Output of a DFT surrogate for materials that may not exist (not calculations).

With ML-r²SCAN and r²SCAN+rVV10, we obtain for MgSrTe₂ [I4̄2d] an ε_inf of 4.97.

Calculations on SbBr₃ [R3̄] with ML-HSE06 yield an ε_inf of 4.81.

Calculations on BiLiO2 [C2/m] with ML-HSE06 yield an ε_inf of 4.60.

With ML-HSE06, we obtain for KHg₂InS₄ [I222] an ε_inf of 5.01.

With ML-r²SCAN, we obtain for NdBO₃ [P1̄] an ε∞ (r2SCAN) of 3.46.

With ML-HSE06, we obtain for SrMo2(RbO4)3 [P-3] an ε_inf of 2.64.

Calculations on Ca₅V₃O₁₂Cl [P6₃/m] with ML-r²SCAN yield an ε_inf of 3.41.

With ML-HSE06, we obtain for Tl3VF6 [C2/m] an ε_inf of 3.04.

Calculations on C₂H₅InN₃O₅S [P1̄] with ML-HSE06 yield an ε_inf of 2.57.

Calculations on Yb₃GaH₈O₈F₄ [I2₁3] with ML-r²SCAN+rVV10 and HSE06 yield an ε_inf of 2.64.

Calculations on Ba₃Sr₃Si₁₆P₂₈ [P1] with ML-r²SCAN yield an ε∞ (r2SCAN) of 9.5.

Calculations on CuCd₂V₂O₈ [P2₁/c] with ML-HSE06 yield an ε_inf of 4.06.

Calculations on Gd₃SnP₄F [Pnma] with ML-HSE06 yield an ε_inf of 10.4.

With ML-r²SCAN+U and HSE06, we obtain for Cu₂MnF₆ [Pa3̄] an ε_inf of 2.55.

With ML-r²SCAN, we obtain for As2O5 [C2/c] an ε_inf of 3.94.

With ML-r²SCAN and HSE06, we obtain for Nd₂CdTiO₆ [P2₁/c] an ε_inf of 4.60.

With ML-r²SCAN+U and HSE06, we obtain for MgMoF₆ [P1] an ε_inf of 2.20.

With ML-HSE06, we obtain for Sr₂SnOS₃ [Ama2] an ε_inf of 4.38.

Calculations on Bi24Sb2O41 [P222] with ML-r²SCAN yield an ε_inf of 5.70.

With ML-r²SCAN and r²SCAN+rVV10, we obtain for Na₅PS₄Br₂ [Amm2] an ε_inf of 3.28.

With ML-r²SCAN, we obtain for CsPaS3 [Pm-3m] an ε∞ (r2SCAN) of 7.49.

Calculations on BeZn₂Ge₃As₆ [Pna2₁] with ML-r²SCAN yield an ε∞ (r2SCAN) of 12.3.

With ML-HSE06, on the structure from r²SCAN+U, we obtain for NaYCuWO₆ [P2₁] an ε_inf of 4.23.

Calculations on SbAsSeS₂ [Pnma] with ML-r²SCAN yield an ε_inf of 12.5.

With ML-r²SCAN, we obtain for Sr₃Cd₃Te₂Se₄ [I4̄3d] an ε∞ (r2SCAN) of 6.15.

With ML-r²SCAN, we obtain for CsRb₃Sb₄W₄O₂₄ [P4/nmm] an ε∞ (r2SCAN) of 3.86.

With ML-HSE06, we obtain for CuZnTi(PO₄)₃ [R3c] an ε_inf of 4.04.

With ML-r²SCAN+U, we obtain for K₃Ga₂AlO₆ [C2/m] an ε_inf of 3.33.

With ML-r²SCAN, we obtain for MgInAlO₄ [P4₁22] an ε_inf of 3.40.

Calculations on ZnBe4Te5 [C2] with ML-r²SCAN yield an ε∞ (r2SCAN) of 7.06.

Calculations on SrLaCoSnO₆ [P1] with ML-HSE06 yield an ε_inf of 4.88.